Predictions of a model fitted to DFT for real and hypothetical materials (not calculations).

Crystal & Symmetry & Method & Ideal solar cell efficiency for a 0.5 μm thick absorber with direct absorption only [%] \\
\hline
Rb₂SrPbBr₆ & P4/mmm, No. 123 & ML-r2SCAN shifted to the HSE06 gap + spin-orbit coupling & 21.1 \\